Estimates, from a fitted model

For each compound: ML-estimated phononic thermal conductivity [W m⁻¹ K⁻¹]; ML-estimated enthalpy of formation ΔH_f [eV/atom]
B<sub>2</sub>W<sub>0.75</sub>Mo<sub>0.25</sub> 37.0 -0.34
TiSiS4 3.30 -1.12
ReGe4Cl2O4 2.55 -1.26
Bi1 Ca1 O1 Se1 1.51 -1.72
potassium calcium phosphide (KCaP) (#129) 2.33 -0.97
P2 Pr1 Ru2 7.7 -1.06
intermetallic Rb<sub>4</sub>Mg<sub>7</sub>Bi<sub>7</sub> 1.69 -0.50
Ge1 Na4 S4 0.96 -1.18
Mn3Si2Se6 2.50 -0.71
potassium rubidium samarium sulfide (K<sub>0.96</sub>Rb<sub>0.04</sub>SmS<sub>2</sub>) 2.79 -2.14
Te4GeSn2 0.61 -0.23
TiSe<sub>0.03</sub>S<sub>1.97</sub> 2.13 -1.43
La0.89Fe3.8Os0.2Sb12.02 1.44 -0.22
potassium aluminum tin selenide (KAlSnSe<sub>4</sub>) 0.97 -0.94
gallium selenide (Ga<sub>4</sub>Se<sub>3</sub>) 2.28 -0.59
EuNi<sub>1.6575</sub>S<sub>0.2925</sub>Sb<sub>2</sub> 2.27 -0.73
silver indium aluminum telluride (AgIn<sub>0.8</sub>Al<sub>0.2</sub>Te<sub>2</sub>) 0.95 -0.32